Estimates from a network trained on simulations.

crystal & symmetry & functional & result \\
\hline
C4H17B11 & P21/m & ML-r²SCAN+rVV10 shifted to the HSE06 gap & birefringence (λ = 589 nm) 0.171 \\
Zn2IrS4 & P2/m & ML-r²SCAN & spin polarization at the Fermi level -1 % \\
Ca3BeSnO6 & R-3c & ML-r²SCAN+U and HSE06 & RI 1.85 \\
Mg8In8Rh3 & Pmm2 & ML-r²SCAN & volume-normalised absorption cross-section of a small spherical particle in water over 400–700 nm 13.4 μm²/μm³ \\
CaY14Al9Ag2Pd3 & P4/mmm & ML-r²SCAN & ρ_0λ along the best axis 24.9 ×10⁻¹⁶ Ω m² \\
Li2Se2 & P6_3/mmc & ML-HSE06 & predicted minimum direct band gap 1.34 eV \\
Nd2Sn3Ga5 & Ibam & ML-r²SCAN & interband contribution to ε_2 at 1.25 eV 44.1 \\
Ca3ZrMnO6 & R-3c & ML-r²SCAN+U & ΔE to next CB (same spin) 0.04 eV \\